triclinic ordered CaZr<sub>0.25</sub>Ti<sub>0.75</sub>SiO<sub>5</sub> [P-1] was studied in ML-r2SCAN, where its r2SCAN electronic dielectric constant equals 3.89.

monoclinic Mg<sub>3</sub>Sb<sub>4</sub> [C2/m] was studied in ML-HSE06, where its predicted VBM–CBM gap equals 0.00 eV.

a-Hf<sub>0.95</sub>Ta<sub>0.05</sub>O<sub>0.48</sub>N<sub>1.03</sub> was studied in ML-r2SCAN with HSE06's shift (remark: a learned potential made the glass; this method failed a lab check), where its predicted Tauc band gap equals 2.93 eV.

Within ML-r2SCAN, K7SrEr2B15S30 [R32] (remark: 4f levels left out) is found to have a predicted VBM–CBM gap of 3.19 eV.

Within ML-r2SCAN+rVV10, the Pt(001)/TiB(101) (FeB structure) interface (remark: this method failed a lab check) is found to have an interfacial work of separation of 5.12 J m-2.

orthorhombic Ag<sub>2</sub>I<sub>3</sub>K [Pnma] was studied in ML-r2SCAN+rVV10, where its compression modulus equals 15.9 GPa.

cubic InS<sub>8</sub>Sb<sub>5</sub> [F-43m] was studied in ML-r2SCAN (remark: without LO-TO splitting), where its highest phonon wavenumber at q = 0 (without LO–TO splitting) equals 316 1/cm.

Within ML-r2SCAN, Y4RuPd3 [P4/mmm] is found to have a formation energy of -0.77 eV atom⁻¹.